Estimates, from a fitted model

Columns: ML-estimated atomic volume [Å³/atom]; ML-estimated thermal conductivity κ [W/mK]; ML-estimated linear thermal expansion coefficient [×10⁻⁶ K⁻¹]; ML-estimated Debye temperature [K]; ML-estimated melting point [K]
N3HO2Cl is 13.2 1.82 33 223 301
FeS0.92Se0.08O4 is 12.1 2.82 11 459 1069
Na7IN8O is 16.5 1.50 33 304 754
AuCsSe2O8 is 16.6 2.05 24 194 710
LaAg3 is 22 22.4 16 178 1183
Hf3Cr6InSbS18 is 19.5 1.46 11 299 1468
Be3Sr3KB3O9F4 is 12.0 2.03 14 470 1553
ytterbium disilicide is 18.3 20.5 13 355 1574